Surrogate-model predictions

With ML-estimated HSE06, we obtain for substitutional Hf on the In site with one Cu atom in an interstitial position as its nearest neighbour in bixbyite In2O3 a binding energy (positive if they attract) (Fermi level at mid-gap) of -0.43 eV.

Calculations on Hf on the Si sublattice adjacent to the Sn-on-Si substitution in β-Si3N4 with estimated HSE06 yield a fixed-charge binding energy (q = 0) of -0.1 eV.

Calculations on one Mn atom in an interstitial position with Cd at a site normally held by Hf as its nearest neighbour in HfO2 (space group Pca21) with ML-estimated HSE06 yield an energy lowering upon pairing, Cd_Hf(-2) + Mn_i(-3) → Cd_Hf–Mn_i(-5) of -0.33 eV.

Calculations on the C_O substitutional defect next to Nb occupying one Al site in α-Al2O3 (space group R-3c) with ML-HSE06 yield a binding energy for E_F pinned at the conduction band's bottom of -0.37 eV.

Calculations on N on B's site next to interstitial Ni in bulk hexagonal BN with ML-HSE06 yield an association energy for N_B(+1) + Ni_i(+1) → N_B–Ni_i(+2) of -0.09 eV.

With estimated HSE06, we obtain for interstitial Li beside Te replacing a Si atom in diamond cubic Si (space group Fd-3m) a binding energy (Fermi level at mid-gap) of -0.17 eV.

Calculations on a complex of an iron atom occupying a silicon site and interstitial oxygen in quartz (SiO2) (space group P3221) with estimated HSE06 yield a binding energy (positive if they attract) (Fe_Si(-1) + O_i(0) → Fe_Si–O_i(-1)) of 0.69 eV.

Calculations on Mg at a Si site paired with interstitial H in SiGe, ordered as zinc blende (the real alloy is random) with ML-HSE06 yield a fixed-charge binding energy (q = 0) of 1.03 eV.